# ML estimates for materials that may not exist (not first-principles results)

O<sub>4</sub>Sc<sub>2</sub>Zn (space group C2/m, No. 12) by ML-r²SCAN+U -> conduction-band effective mass 0.7 m0
GePtSiTi (space group P-3m1, No. 164), Pt–Ge antisite pair, charge: 0 by ML-r2SCAN -> antisite pair formation energy (nearby sites) 1.3 eV
FeGe<sub>2</sub>MnO<sub>6</sub> (space group P1, No. 1) by ML-PBEsol+U -> low-frequency dielectric constant 13
Al<sub>2</sub>HgS<sub>3</sub> (space group P-3m1, No. 164) by ML-r²SCAN+rVV10 -> modulus of rigidity 16 GPa
cubic CsAu(110) grown on orthorhombic KNbO<sub>3</sub>(010) by ML-r²SCAN+rVV10 (remark: this method failed a lab check) -> work of separation (WoS) 0.7 J m-2
BZr (space group I4<sub>1</sub>/amd, No. 141) by ML-r2SCAN -> Drude plasma frequency calculated with r2SCAN 4.0 eV
F<sub>10</sub>K<sub>5</sub>Li<sub>2</sub>Nd (space group Pnma, No. 62), strontium on the potassium site (SrK) by ML-r²SCAN with HSE06 band edges (remark: further charges may be stable; 4f levels left out) -> E(-/0) - E<sub>VBM</sub> 8.5 eV
glassy Al<sub>0.81</sub>Ti<sub>0.1</sub>Si<sub>0.09</sub>O<sub>1.595</sub> by ML-r²SCAN with HSE06's shift (remark: a learned potential made the glass; this method failed a lab check) -> predicted Tauc gap energy E<sub>T</sub> 4.3 eV
Sn(100) on a MoC(10−10) (tungsten carbide structure) substrate by ML-r²SCAN+rVV10 (remark: this method failed a lab check) -> interfacial cleavage energy 2.0 J m-2
H<sub>3</sub>MnRb (space group P6<sub>3</sub>/mmc, No. 194), (10-12) surface by ML-r2SCAN -> VBM depth below vacuum 2.8 eV
melt-quenched amorphous silicon lanthanum yttrium oxynitride (Si₀.₄₂La₀.₃Y₀.₂₈O₁.₀₄₁N₀.₄₄₆) by an ML model of a learned potential -> density 4.8 g/cm3
SiO<sub>2</sub>–largely disordered CaMg interface by ML-r2SCAN (remark: a learned potential made the glass; this method failed a lab check) -> metal gate effective work function 3.0 eV
junction between AlSb<sub>0.5625</sub>As<sub>0.4375</sub> and In<sub>0.4375</sub>Al<sub>0.5625</sub>As<sub>0.4375</sub>Sb<sub>0.5625</sub> (substrate: GaSb(001)) by ML-HSE06 + SOC (remark: this method failed a lab check) -> valence band offset of AlAs<sub>0.4375</sub>Sb<sub>0.5625</sub> with respect to In<sub>0.4375</sub>Al<sub>0.5625</sub>As<sub>0.4375</sub>Sb<sub>0.5625</sub> -0.1 eV
C8H5CoKO5 (space group C2/c) by ML-r²SCAN+rVV10 -> conduction-band effective mass 16 m0
Al<sub>3</sub>Pt<sub>4</sub>Zr (space group R-3m, No. 166) by ML-r2SCAN -> free-carrier plasma frequency 4.8 eV
single-layer arsenene supported on Pb(111) by ML-r²SCAN+rVV10 -> rigid work of separation 0.4 J m-2